This document contains no calculations or measurements, only machine-learned estimates of what each named method would give. Some random noise has been added.

Our ML-estimated HSE06 estimate of the binding energy (separated minus paired, all defects neutral) for SrTiO3 containing N substituting for O and Se substituting for O as nearest neighbours is about -0.24 eV.
Method: ML-estimated HSE06; property: neutral-pair binding energy; structure: ZnS in which a vacancy on the S sublattice has captured an interstitial H atom; value: about 3.5 eV.
For reference, the ML-estimated r2SCAN segregation energy (energy change on moving the dopant from inside the semiconductor to its most stable interface site) for Al on a host lattice site located at the SiGe(001)/TaSn2 (relaxed from COD 1527604) boundary (remark: an idealized interface) is -0.85 eV.
Checked the ML-estimated r2SCAN bulk-to-interface transfer energy (dopant energy at the best interface site minus that in the semiconductor) for C substituting for Si at the Si(001) face beneath a layer of Cd (hcp) (remark: an idealized interface) and got 0.2 eV.
The association energy (energy released on pairing, with all species neutral) for an interstitial Na atom next to one B atom in place of a host Al atom in Al2O3 (C2/m), according to ML-estimated HSE06, is 2.4 eV.
For the interface segregation energy (lowest-energy interface site minus semiconductor bulk site) for the Mo_i defect where Au meets Si(110) (remark: an idealized interface), the ML-estimated r2SCAN value is -1.6 eV.
